formula & space group & system & functional & remark & result \\
\hline
a-Ga2Zr2O7 on WSe2 monolayer & - & - & ML-r²SCAN with hybrid band edges & a learned potential made the glass; this method failed a lab check & conduction band offset (insulator relative to the semiconductor) 0.72 eV \\
Pt3Mn2Ga9 & Pm-3n & neutral Ga vacancy, Ga-rich & ML-r2SCAN & - & formation enthalpy 1.09 eV \\
Re3WON7H4 & No. 156 & - & ML-r²SCAN+rVV10 & - & bulk modulus 132 GPa \\
SbAsS4 & No. 2 & vacant S site, in the growth limit that most favours this defect & ML-r²SCAN+rVV10 with HSE06 band edges & further charges may be stable & formation energy ΔE_f with the Fermi level at the center of the bandgap 0.58 eV \\